# Predictions of a model fitted to DFT for known or invented materials (not simulated directly)

ML-r²SCAN run on CuIIr2Sc2Zn2 in P-4m2 finished: plasma frequency = 3.82 eV
ML-r²SCAN run on La10Ga4Sn5Ir6 in C2/m finished: bulk modulus = 75 GPa
ML-r2SCAN+rVV10, without spin-orbit coupling, over all directions run on C10H12N2OS2 in P-1 finished: electron effective mass = 4.8 m_e
ML-r2SCAN+rVV10 run on trigonal MgBr2(0001) grown on cubic C(100) (remark: this method failed a lab check) finished: work of separation = 0.27 J/m²
ML-HSE06 run on CuKTe3 in C2/c finished: predicted band gap = 0.82 eV
ML-r²SCAN run on Y5Ga3SnGe2Pb in Cmcm, (001) surface finished: work function = 3.94 eV
ML-r²SCAN run on C2MoRe3 in P-6m2 finished: formation energy = -0.08 eV/atom
ML-r2SCAN+rVV10 run on Cd2Cl12KSc2Tl in C2 finished: hole mass = 4.0 m_e
ML-HSE06 run on Ag2CdGeS4(102) in I-42m, from the bulk band edges finished: ionization potential = 6.38 eV
ML-r²SCAN run on AgCa4Zn2 in I4/mmm finished: formation energy = -0.18 eV/atom
ML-r²SCAN run on Al2RhSi(210) in P4/mmm finished: work function = 4.38 eV
ML-r2SCAN+rVV10 run on AgTeSe2 in I4/mmm, (103) surface finished: work function = 4.89 eV
ML-r²SCAN run on BaGa2PPd in Imm2 finished: plasma frequency = 3.83 eV
ML-r²SCAN run on amorphous Si0.21Sb0.05Te0.63Se0.11 (remark: a learned potential made the glass) finished: static dielectric constant = 15.3
ML-r²SCAN run on Ag6Ga5In in C2/m finished: bulk modulus = 79 GPa
an ML model of a dielectric-dependent hybrid+SOC run on β-Al1.25In0.25Ga0.5O3/β-Al1.5In0.25Ga0.25O3 interface, pseudomorphic on β-Al0.75Ga1.25O3(001) (remark: this method failed a lab check) finished: electron barrier from the first layer into the second = 0.22 eV